Machine-learning estimates, not calculations

Compound, Space group, Case, Functional, "E_b (Ga_C[−1] + P_Si[+1] → (Ga_C–P_Si)[0], positive = bound) [eV]"
4H-SiC, P63mc, Ga on C's site next to P on Si's site, estimated HSE06, 1.26